Predictions of a model fitted to DFT for known or invented materials:

ML-r2SCAN run on LaYInNi3Sn in P3m1, trigonal finished: formation energy from the elements = -0.51 eV atom⁻¹
ML-r²SCAN+rVV10 run on CrAl3Bi2Se2 in P-4m2, tetragonal finished: formation energy from the elements = -0.28 eV atom⁻¹